Approximate values from a learned model for real and hypothetical materials (not simulated directly).

Calculations on cubic lanthanum indium oxide with ML-r²SCAN yield an electronic permittivity of 4.67.

Calculations on hexagonal perovskite Ba5Nb4O15 with ML-r²SCAN yield an electronic permittivity of 4.66.

Calculations on Li4RaN2 (space group I41/amd) with ML-r²SCAN yield an electronic permittivity by r2SCAN of 6.20.

With ML-r²SCAN, we obtain for rubidium tetraiodozincate (Rb2ZnI4) (space group P21/m) an electronic permittivity by r2SCAN of 3.24.

Calculations on Zn4OS3 (space group P-43m) with ML-r²SCAN yield an electronic permittivity by r2SCAN of 5.38.

Calculations on K2SnS3 (space group P-1) with ML-r²SCAN yield an electronic permittivity by r2SCAN of 3.64.

With ML-PBE0, we obtain for NaAlTi2O6 (space group R3) an electronic permittivity of 4.07.

Calculations on Ba3MnS5 (space group I4/mcm) with ML-r²SCAN+U+rVV10 and HSE06 yield an electronic permittivity of 6.32.

Calculations on La4CaTi3O12 (space group Pmmm) with ML-HSE yield an electronic permittivity of 5.40.

Calculations on LiCa4VAg10F30 (space group P-4) with ML-PBEsol+U yield an electronic permittivity of 4.34.

With ML-r²SCAN, we obtain for K3TaO4 (space group Pmn21) an electronic permittivity of 2.47.

With ML-HSE, we obtain for AgAl5Te8 (space group P-42m) an electronic permittivity of 7.10.

Calculations on Cu2CaO3 (space group Pmmn) with ML-HSE yield an electronic permittivity of 4.62.

Calculations on CoGeAsO6 (space group C2/c) with ML-HSE yield an electronic permittivity of 5.02.

With ML-HSE06, on the structure from r²SCANh, we obtain for BaThS3 (space group Pnma) an electronic permittivity in HSE06 of 5.48.

With ML-r²SCAN, we obtain for BaSrCd2S4 (space group R-3m) an electronic permittivity of 5.12.